Predictions of a model fitted to DFT for possibly hypothetical materials (not simulated directly)

According to ML-DFT (r2SCAN), the Sc–Y exchange defect in Y5ScN6 (space group C2/m, monoclinic) (charge: 0) has an energy to exchange two nearby atoms of -0.01 eV.
According to ML-DFT (r2SCAN), B and Cr on each other's sites in CaCrB4 (space group Cmmm) (charge: 0) has an energy to exchange two nearby atoms of 4.53 eV.
According to ML-DFT (r2SCAN), the Al–Y exchange defect in YZn4Al4 (space group P6_3/mmc, hexagonal) (charge: 0) has an energy to exchange two nearby atoms of 1.67 eV.
According to ML-DFT (r2SCAN), Si and S on each other's sites in Si2O3S (space group P21) (charge: 0) has an energy to exchange two nearby atoms of 8.81 eV.
According to ML-DFT (r2SCAN), the Y–Ge exchange defect in Y2Ge (space group P-62m, hexagonal) (charge: 0) has an energy to exchange two nearby atoms of 3.45 eV.
According to ML-DFT (r2SCAN), the Au–Pd exchange defect in Zn9Ni6PdAu7 (space group P2_13, cubic) (charge: 0) has an energy to exchange two nearby atoms of -0.08 eV.
At the ML-DFT (r2SCAN) level, Bi and As on each other's sites in BiAsO4 (space group Pmn21) (charge: 0) shows an energy to exchange two nearby atoms of 2.97 eV.
According to ML-DFT (r2SCAN), the C–As exchange defect in Y8U2As3CSe (space group P6_3mc, hexagonal) (charge: 0) has an energy to exchange two nearby atoms of 1.30 eV.